Properties predicted by machine learning for materials that may not exist (not simulated directly)

When amorphous Si67Mg23Y10 oxynitride with 14% N is calculated with an ML model of a learned potential, the mass density (ρ) is 2.84 g/cm^3.